Estimated by a model fitted to DFT

Compound	System	Method	Result
4H-carborundum	vanadium at an interstitial site paired with silver replacing silicon	estimated hybrid DFT (HSE06)	binding energy (positive if they attract) (Ag_Si(-2) + vanadium_i(0) → Ag_Si–vanadium_i(-2)) 2.54 eV
ferroelectric orthorhombic HfO2	B on Hf's site next to interstitial F	ML-estimated HSE06	binding energy (positive if they attract) (B_Hf(0) + F_i(0) → B_Hf–F_i(0)) 1.61 eV